Machine-learning estimates (not simulated directly)

compound & functional & remark & ideal work of separation [J/m2] \\
\hline
P-3m1 Sb2Te(0001) on a P-3m1 La2O3(01-11) substrate & ML-r2SCAN+rVV10 & this method failed a lab check & 0.36 \\
I222 Ag2BaSnSe4(001) on a Fm-3m PoO2(110) substrate & ML-r2SCAN+rVV10 & this method failed a lab check & 0.55 \\
P-4m2 AlInP2(001) [zincblende (100)] on an I-4 Cu2ZnSnS4(001) substrate, fit 2 & ML-r2SCAN+rVV10 & this method failed a lab check & 1.90 \\
R3m BaTiO3(11-20) on a Fddd RuAl2(111) substrate & ML-r2SCAN+rVV10 & this method failed a lab check & 1.62 \\
P-6m2 LiPd(10-10) on a Pnnm In4Se3(100) substrate & ML-r2SCAN+rVV10 & this method failed a lab check & 1.64 \\
P6/mmm SrPd5(0001) on a P-3m1 TiTe2(0001) substrate & ML-r2SCAN+rVV10 & this method failed a lab check & 1.73 \\
Im-3m Li(100) on an I-43d Bi4Si3O12(110) substrate & ML-r2SCAN+rVV10 & this method failed a lab check & 2.57 \\
Fm-3m ScS(100) on a P4/nmm SnO(001) substrate & ML-r2SCAN+rVV10 & this method failed a lab check & 0.49 \\
P-3m1 PtSe2(0001) on a P4_2/mnm TiO2(100) substrate & ML-r2SCAN+rVV10 & this method failed a lab check & 0.26 \\
P-3m1 Sb2Te(0001) on a Fm-3m Cs2PtCl6(110) substrate & ML-r2SCAN+rVV10 & this method failed a lab check & 0.20 \\
Fdd2 PtF4(100) on Pnma Sb2Se3(100), fit 2 & ML-r2SCAN+rVV10 & this method failed a lab check & 1.03 \\
Fm-3m Ca(111) on an I4/mmm Ba2PbO4(001) substrate & ML-r2SCAN+rVV10 & this method failed a lab check & 3.17 \\